ML-r2SCAN+rVV10 gives bilayer NbRuTe$_{4}$ (remark: this method failed a lab check) a work of separation of 0.372 J/m².

ML-r2SCAN+rVV10 predicts that bilayer TlCl$_{2}$ (remark: this method failed a lab check) has a work of separation of 0.243 J/m².

ML-r2SCAN+rVV10 gives bilayer CdC$_{4}$N$_{2}$H$_{4}$Cl$_{2}$ (remark: this method failed a lab check) a work of separation of 0.323 J/m².

ML-r2SCAN+rVV10 gives bilayer VSe2Cl2 (remark: this method failed a lab check) a work of separation of 0.232 J/m².

ML-r2SCAN+rVV10 gives bilayer SrHI (remark: this method failed a lab check) a work of separation of 0.251 J/m².

ML-r2SCAN+rVV10 gives bilayer CaPS$_{3}$ (remark: this method failed a lab check) a work of separation of 0.203 J/m².

ML-r2SCAN+rVV10 gives bilayer GeSb$_{2}$Te$_{4}$ (remark: this method failed a lab check) a work of separation of 0.328 J/m².

ML-r2SCAN+rVV10 predicts that bilayer MgCu$_{3}$Br$_{2}$(OH)$_{6}$ (remark: this method failed a lab check) has a work of separation of 0.684 J/m².

ML-r2SCAN+rVV10 gives bilayer NiI$_{2}$ (remark: this method failed a lab check) a work of separation of 0.228 J/m².

ML-r2SCAN+rVV10 predicts that bilayer Na2Sn(OH)6 (remark: this method failed a lab check) has a work of separation of 0.434 J/m².

ML-r2SCAN+rVV10 gives bilayer NiCrTe4 (remark: this method failed a lab check) a work of separation of 0.482 J/m².

ML-r2SCAN+rVV10 predicts that bilayer PbO (remark: this method failed a lab check) has a work of separation of 0.352 J/m².

ML-r2SCAN+rVV10 predicts that bilayer ThSe$_{2}$ (remark: this method failed a lab check) has a work of separation of 0.309 J/m².

ML-r2SCAN+rVV10 gives bilayer NiS$_{2}$ (remark: this method failed a lab check) a work of separation of 0.448 J/m².

ML-r2SCAN+rVV10 predicts that bilayer PdSO$_{3}$ (remark: this method failed a lab check) has a work of separation of 0.309 J/m².

ML-r2SCAN+rVV10 gives bilayer Cu3Te2O6Br2 (remark: this method failed a lab check) a work of separation of 0.272 J/m².

ML-r2SCAN+rVV10 gives 2L 1T-SbS$_{2}$ (remark: this method failed a lab check) a work of separation of 0.318 J/m².

ML-r2SCAN+rVV10 predicts that bilayer WCu$_{2}$Se$_{4}$ (remark: this method failed a lab check) has a work of separation of 0.311 J/m².

ML-r2SCAN+rVV10 gives bilayer Nb$_{2}$MnTe$_{4}$ (remark: this method failed a lab check) a work of separation of 0.361 J/m².

ML-r2SCAN+rVV10 predicts that bilayer Tl$_{2}$Te$_{5}$ (remark: this method failed a lab check) has a work of separation of 0.368 J/m².

ML-r2SCAN+rVV10 predicts that bilayer TaS$_{2}$Br$_{2}$ (remark: this method failed a lab check) has a work of separation of 0.224 J/m².

ML-r2SCAN+rVV10 predicts that bilayer CrSe$_{2}$ (remark: this method failed a lab check) has a work of separation of 0.441 J/m².

ML-r2SCAN+rVV10 gives bilayer AgBiAs2Se6 (remark: this method failed a lab check) a work of separation of 0.292 J/m².